ML estimates for materials that may not exist.

amorphous Si0.57Nb0.38Bi0.05O2.165 by ML-r²SCAN+rVV10 (remark: a learned potential made the glass) => E-modulus 57 GPa
NbWNi6 in #123, pair of Ni_W and W_Ni antisite defects, charge: 0 by ML-r2SCAN => E_f (close antisite pair) 0.39 eV
Zn2GeO4 (zinc orthogermanate) in #148 by ML-HSE06 => ε_s 7.5
Sr0.5Ca0.5SnO3/K0.5Na0.5Nb0.5Sb0.5O3 on NaNbO3(001) by an ML model of a dielectric-dependent hybrid + SOC (remark: this method failed a lab check) => ΔE_v (Sr0.5Ca0.5SnO3 relative to K0.5Na0.5Nb0.5Sb0.5O3) -0.10 eV
La3Ta2N6 in #139, (101)-oriented surface by ML-r2SCAN => work function φ 2.42 eV
Sr2CaScSe4 in #10, neutral Se monovacancy, Se-rich conditions by ML-r²SCAN+rVV10 => E_f 5.08 eV
Na3Tl(TeO3)2 in #147, (0001)-oriented surface by ML-r²SCAN+rVV10 => ionization potential (IP) 5.00 eV
BeBPSO8 in #3 by ML-r2SCAN => α_V/3 at 300 K 8.7 ppm/°C
amorphous WPOxNy (W:P = 58:42, O:N = 66:34) by ML-r²SCAN+rVV10 (remark: a learned potential made the glass) => mass density (ρ) 5.89 g cm⁻³
Ir (iridium) in #225, isolated Pt impurity by ML-r2SCAN => dissolution energy from the elemental solute 0.26 eV
HfSi2In2S2 in P-3m1 by ML-r²SCAN+D4 => incompressibility 46.6 GPa
MgAl2SiO6 in P212121 by ML-HSE06 => predicted electronic band gap 7.05 eV
AlOF (aluminum fluoride oxide) in #129, (101)-oriented surface, from the bulk band edges by ML-HSE06 => ionization potential (IP) 10.14 eV
La4Ir2I in #166, (01-15)-oriented surface by ML-r²SCAN+rVV10 => work function φ 2.79 eV
Rh16Au7Cu in #8, (20-1)-oriented surface by ML-r2SCAN => specific surface energy 1.60 J/m^2
KAs3O8 in #14 by ML-r²SCAN+rVV10 => heat of formation -1.46 eV per atom
Sr2BO2(BO3) in #46 by ML-DD-r²SCANH => predicted electronic band gap 7.48 eV
orthorhombic La2TiO5(001) on top of hexagonal K3Sb(0001) by ML-r²SCAN+rVV10 (remark: this method failed a lab check) => work of separation W_sep 0.72 J/m^2
YCr in Pbcm, (001) surface by ML-r²SCAN+rVV10 => work function φ 3.21 eV
Pr2VO4(AsO4) in I-4m2, (102) surface by ML-r2SCAN => E_ads of OH (r2SCAN) 1.80 eV
Sn3PdO8 in #11, (101)-oriented surface by ML-r2SCAN => ionization potential (IP) 7.34 eV
AgNbO3/Ba0.5Sr0.5HfO3 on Ba0.5Pb0.5Zr0.5Sn0.5O3(001) by an ML model of a dielectric-dependent hybrid + SOC (remark: this method failed a lab check) => ΔE_v (AgNbO3 relative to Ba0.5Sr0.5HfO3) 1.10 eV
Al3VBiPO10 in #1, (001)-oriented surface by ML-r2SCAN => specific surface energy 0.93 J/m^2
ScZn3 in Pm-3m, (111) surface by ML-RPBE => DFT (RPBE) adsorption energy for O* -1.50 eV
YBi2SbO8 in #65 by ML-HSE06 => predicted electronic band gap 0.00 eV
S in Rh at 400 K by ML-r2SCAN => intergranular segregation free energy -1.62 eV
Zr2SiAsSe2 in #115 by ML-TASK => predicted electronic band gap 0.00 eV
LaPt3Zn2 in #191, neutral Zn monovacancy, Zn-rich conditions by ML-r2SCAN => E_f 1.48 eV
NiSeO4 in Cmcm, (011) surface, from the bulk band edges by ML-HSE06 => ionization potential (IP) 9.47 eV
two-layer Ta2PTe2 slab by ML-r²SCAN+rVV10 (remark: this method failed a lab check) => ideal work of separation 0.379 J/m^2
CaLa4Mg in P2/m by ML-r2SCAN => α_V/3 at 300 K 14.1 ppm/°C
Ba2BiSbTe5 in #36, pair of Sb_Te and Te_Sb antisite defects, charge: 0 by ML-r2SCAN => E_f (close antisite pair) 0.99 eV